The following values are all machine-learning estimates of the named functional's results, rather than calculations or measurements. Some random noise has been added.

The short answer is that the surrogate HSE06 pairwise binding energy for the nearest-neighbour pair of an interstitial Pt atom and Co on the Zr sublattice in monoclinic ZrO2 (remark: all defects neutral) is about 5.0 eV.
In the surrogate HSE06 description of Sb on the Zn sublattice as a nearest neighbour of an extra Nb atom between lattice sites in zinc-blende ZnSe, the defect-pair binding energy (all species neutral, positive for attraction) is about 2.3 eV.
Based on surrogate HSE06, the neutral-pair binding energy for Al at an interstitial site with interstitial Ni as its nearest neighbour in Cu2O (Pn-3m) is estimated at about 1.9 eV.
The entry for one Sb atom in place of a host Mo atom adjacent to Ba on the Te sublattice in monolayer MoTe2 records the surrogate HSE06 neutral binding energy (referenced to the two isolated neutral defects, positive if pairing is favoured) as 1.6 eV.
We report the surrogate HSE06 pair binding strength (energy by which the neutral pair lies below its separate neutral constituents) for a pair of adjacent defects in hafnon, HfSiO4 comprising vanadium at a site normally held by Si and the P-on-O substitution as 4.2 eV.
Evaluating the defect-pair binding energy for a complex of substitutional Mg on the B site and the N-on-As substitution at nearest-neighbour separation in zinc-blende BAs (remark: all defects neutral) with surrogate HSE06 gives about 2.5 eV.
We consider a defect pair in bulk 2H-WSe2 with the Ti-on-W substitution next to an extra Ta atom between lattice sites (remark: all defects neutral), for which the surrogate HSE06 pairwise binding energy is 1.9 eV.
Here the neutral-pair binding energy for Pt at an interstitial site as a nearest neighbour of Cl at a site normally held by Te in zinc-blende CdTe is given by surrogate HSE06 as 0.9 eV.
With surrogate HSE06, the complex binding energy (sum of the two neutral formation energies minus that of the neutral pair) for the Sn_Te substitutional defect next to one Co atom adsorbed on the sheet in monolayer MoTe2 is about 1.3 eV.
For interstitial N and Zn occupying one Ga site side by side in wurtzite GaN, we find the surrogate HSE06 binding energy (drop in energy from two distant neutral defects to one neutral pair) to be 1.68 eV.
Applied to an empty O lattice site directly beside a single Cr interstitial in quartz-type GeO2, surrogate HSE06 gives the pair stabilization energy (energy saved by combining two neutral defects into a neutral complex) as 1.94 eV.
